crystal, method, interfacial energy [J/m2]
TaNi₂Ga/BeTe(001) Schottky junction, ML-DFT-r2SCAN, 1.1
"PtAl2 on Si(001), with segregated In", ML-DFT-r2SCAN, 1.1
Hf₂Mg₃/InGaAs₂(001) Schottky junction, ML-DFT-r2SCAN, -0.7
Sc₃In/4H-SiC(000-1) Schottky junction, ML-DFT-r2SCAN, 0.4
NbRh/Cd₂SeTe(110) Schottky junction, ML-DFT-r2SCAN, 0.8
YNi/ZnSe(001) Schottky junction, ML-DFT-r2SCAN, -1.4
Zr₂Ga/In₂AsP(110) Schottky junction, ML-DFT-r2SCAN, -0.5
Li/CdSe(10-10) Schottky junction, ML-DFT-r2SCAN, -4.0
AuSb2 on 3C-SiC(001), ML-DFT-r2SCAN, 1.5
Y₃Si₅/ZnO(000-1) Schottky junction, ML-DFT-r2SCAN, -4.4
ZrB₂/diamond(110) Schottky junction, ML-DFT-r2SCAN, 4.8
ZrSi2 on ZnSe(110), ML-DFT-r2SCAN, 0.2
Zr₃Cu₄Si₂/AlP(110) Schottky junction, ML-DFT-r2SCAN, 0.6
Ir on CdZnTe2(001), ML-DFT-r2SCAN, 1.4
Mo₃P/CdTe(110) Schottky junction, ML-DFT-r2SCAN, 1.3
Ag₃Sb/AlN(000-1) Schottky junction, ML-DFT-r2SCAN, 1.9
RhAs on AlN(0001), ML-DFT-r2SCAN, 2.0
Ti₂Pd/InAlAs₂(001) Schottky junction, ML-DFT-r2SCAN, 0.2
"TaNi₃/Si(100) Schottky junction, with interfacial Ca", ML-DFT-r2SCAN, 0.2
TaPd3 on Ga2AsP(001), ML-DFT-r2SCAN, 0.7
HfH₂/c-BN(110) Schottky junction, ML-DFT-r2SCAN, 3.0
LaPd₃/In₂AsP(001) Schottky junction, ML-DFT-r2SCAN, -0.1
V on N-terminated diamond(001), ML-DFT-r2SCAN, 0.8
Ta₂Ni/GaN(000-1) Schottky junction, ML-DFT-r2SCAN, 1.0